Learned estimates of DFT results for possibly hypothetical materials (not simulated directly).

With ML-r2SCAN meta-GGA, we obtain for MgZrSb2O8 (space group Immm) a wavenumber ν̃ of the most intense IR line of 446 cm⁻¹.
Calculations on the Ba-Ir-Al compound BaIrAl6 (space group Pbam) with ML-r2SCAN meta-GGA yield a Poisson coefficient of 0.221.
Calculations on CaTi2CdO6 (space group I4/mmm) with ML-HSE06, of the electrons alone, at long wavelengths yield a n of 2.30.
Calculations on RbRa3Sb3H4 (space group I4/mcm) with ML-r2SCAN+rVV10 yield a valence-band hole effective mass within the ab plane of 0.57 m0.
Calculations on Mg3CrN4 (magnesium chromium nitride) (space group Pnma) with ML-r2SCAN meta-GGA yield a ∂Eg/∂p of 10 meV/GPa.
Calculations on Mg6Sc5Sb (space group P2/m) with ML-r2SCAN meta-GGA yield a DOS at the Fermi level of 0.74 per eV per atom.
Calculations on LiMg(CrO4)F (space group P-1) with ML-r2SCAN meta-GGA yield an electron density-of-states effective mass of 8.7 m0.
Calculations on AgLiCdO2 (silver lithium cadmium oxide) (space group C2/m) with ML-r2SCAN meta-GGA yield an atomization energy per atom of 3.35 eV atom⁻¹.